Machine-learning estimates, not calculations

Within estimated HSE06, interstitial K in the first coordination shell of Y occupying one Al site in wurtzite AlN (remark: shallow levels aren't counted) is found to have a +1/-1 thermodynamic level below the CBM of 0.29 eV.

Within ML-estimated HSE06, a Te_O substitution next to tungsten on the hafnium site in monoclinic HfO2 (remark: shallow levels aren't counted) is found to have a depth of the -3/-4 level below the CBM of 0.03 eV.

Within estimated HSE06, O on C's site next to Pd on C's site in 4H-SiC (remark: shallow levels aren't counted) is found to have a distance of the 0/-1 level below the conduction band of 0.44 eV.

Within ML-predicted HSE06, interstitial Mn beside substitutional Ge on the Ga sublattice in beta-Ga2O3 [C2/m] (remark: shallow levels aren't counted) is found to have a +3/+2 transition level relative to the CBM (downward) of 1.97 eV.